{"formula": "monoclinic Ge2TiAs3 (001)", "sg": "C2/m, monoclinic", "case": "from the bulk band edges", "xc": "ML-r2SCAN+rVV10", "electron affinity [eV]": 4.65}
{"formula": "cubic LiAu3ZrTe4 (100)", "sg": "P-43m, cubic", "case": "from the bulk band edges", "xc": "ML-HSE06", "electron affinity [eV]": 3.34}
{"formula": "orthorhombic SrMg3Te4 (201)", "sg": "Cmmm, orthorhombic", "case": "from the bulk band edges", "xc": "ML-HSE06", "electron affinity [eV]": 2.90}
{"formula": "tetragonal LaVO4 (lanthanum vanadate)", "sg": "I41/amd, tetragonal", "case": "(301) face, from the bulk band edges", "xc": "ML-HSE06", "electron affinity [eV]": 3.30}
{"formula": "Rb3(HSeO4)(SeO4)", "sg": "P21/m", "case": "(10-1) surface, from the bulk band edges", "xc": "ML-HSE06", "electron affinity [eV]": 1.73}
{"formula": "Ga7AlSb8", "sg": "F-43m", "case": "(110) surface, from the bulk band edges", "xc": "ML-HSE06", "electron affinity [eV]": 3.93}
{"formula": "BeAl2Se4", "sg": "I-4", "case": "(001) surface, from the bulk band edges", "xc": "ML-r2SCAN+rVV10", "electron affinity [eV]": 3.78}
{"formula": "triclinic CoB2O4 (cobalt metaborate)", "sg": "P-1, triclinic", "case": "(010) face, from the bulk band edges", "xc": "ML-r2SCAN+U", "electron affinity [eV]": 3.39}
{"formula": "tetragonal Ag2AlBSe4 (121)", "sg": "I-4, tetragonal", "case": "from the bulk band edges", "xc": "ML-HSE06", "electron affinity [eV]": 3.77}
{"formula": "monoclinic As4Sb2S9 (010)", "sg": "C2/c, monoclinic", "case": "from the bulk band edges", "xc": "ML-r2SCAN+rVV10", "electron affinity [eV]": 4.00}
{"formula": "monoclinic Gd4Si3S12 (011)", "sg": "P21/c, monoclinic", "case": "from the bulk band edges", "xc": "ML-r2SCAN", "electron affinity [eV]": 3.85}
{"formula": "triclinic ordered Hf0.5Zr0.5S2 (001)", "sg": "P-1, triclinic", "case": "from the bulk band edges", "xc": "ML-r2SCAN", "electron affinity [eV]": 5.19}